Rough figures, taken from calculations and perturbed at random

According to approximate HSE06, a complex of the Ta_Hf substitutional defect and the La_Hf substitutional defect at nearest-neighbour separation in monoclinic HfO2 has a pair binding energy (La_Hf(-1) + Ta_Hf(+1) → La_Hf–Ta_Hf(0)) of 0.52 eV.
According to approximate HSE06, a complex of one B atom in place of a host Si atom and one S atom in place of a host C atom at nearest-neighbour separation in 4H-SiC has a E_B (neutral) of 4.13 eV.
According to approximate HSE06, C on N's site next to Si on N's site in β-Si3N4 has a binding energy with pair and constituents neutral of 4.53 eV.
According to approximate HSE06, a complex of an interstitial H atom and the H interstitial at nearest-neighbour separation in cubic Y2O3 has a defect-pair binding energy for H_i(-1) + H_i(+1) → H_i–H_i(0) of 0.18 eV.
At the approximate HSE06 level, the F_O-N_O pair in bixbyite Sc2O3 (remark: the host may rearrange around F_O–N_O(+5)) shows a charge-conserving binding energy for F_O(+1) + N_O(+4) → F_O–N_O(+5) of -1.15 eV.
According to approximate HSE06, an extra, interstitial H atom beside a F_S substitution in bulk 2H-MoS2 has a binding energy for F_S(0) + H_i(0) → F_S–H_i(0) of 1.43 eV.
At the approximate HSE06 level, a H atom at an interstitial site beside an extra, interstitial C atom in diamond shows a binding energy (positive if they attract) (C_i(0) + H_i(-1) → C_i–H_i(-1)) of 3.55 eV.
At the approximate HSE06 level, the Y_Al-V_O complex in α-Al2O3 shows a stabilization energy of the pair in Y_Al(0) + v_O(-1) → Y_Al–v_O(-1) of 1.95 eV.